Zr4TiSnO12 (P2_1, #4), (012)-oriented surface, from the bulk band edges | ML-HSE06 | ionization energy 8.19 eV